# Output of a DFT surrogate

1. Nb2CoRh5 (#38): ML-r2SCAN meta-GGA charge-current spin polarization P_j -7 %
2. Sr2Ni3RuP4 (P-4m2): ML-r2SCAN meta-GGA charge-current spin polarization P_j 10 %
3. Y3Ti3InCu3Ru2 (#99): ML-r2SCAN meta-GGA charge-current spin polarization P_j -2 %
4. ZrAg2Ir (#123): ML-r2SCAN meta-GGA charge-current spin polarization P_j 2 %
5. HfFe2Ir5 (#139): ML-r2SCAN meta-GGA charge-current spin polarization P_j 6 %
6. NpP (Pm-3m): ML-r2SCAN meta-GGA charge-current spin polarization P_j 36 %
7. Au5Ru2Ge (I4/mcm): ML-r2SCAN meta-GGA charge-current spin polarization P_j 20 %
8. WCrFeSr (#216): ML-r2SCAN meta-GGA charge-current spin polarization P_j -7 %
9. ScZnNi10 (#47): ML-r2SCAN meta-GGA charge-current spin polarization P_j 23 %
10. ScZr3Ru4 (#47): ML-r2SCAN meta-GGA charge-current spin polarization P_j 1 %
11. Ac8IrN4O6 (#121): ML-r2SCAN meta-GGA charge-current spin polarization P_j -58 %
12. Nb3Fe8Ge (#160): ML-r2SCAN meta-GGA charge-current spin polarization P_j -6 %